Read every value below as a machine-learned estimate of what the stated method would give, not as a calculation or measurement. Some random noise has been added.

We report the surrogate r2SCAN+rVV10 work of separation for an overlayer of antimony(0001) on Ti-terminated titanium tin carbide (0001) (211 MAX type) with 6.8e14 C atoms per square centimetre at the buried interface (remark: this method has passed no lab check, and failed one on pairs that react) as 1.1 J/m².
For reference, the surrogate DFT-HSE06 complex binding energy for neutral defects (positive means attraction) for Mo at an interstitial site neighboring Na at an interstitial site in α-quartz germania (P3₁21) is 0.3 eV.
The table lists the surrogate DFT-r2SCAN work of separation after relaxation for the gold(111)/titanium disilicide (111) (C49 structure) boundary decorated with a sheet density of 1.4e15 F atoms per cm² (remark: not checked against measurements) as 0.1 J/m².
Evaluating the impurity-modified work of separation for strontium(111) on W-terminated tungsten carbide (0001) (tungsten carbide type) with C at 10.3 atoms per nm² trapped beneath the film (remark: this method has passed no lab check, and failed one on pairs that react) with surrogate r2SCAN+rVV10 gives 3.29 J/m².
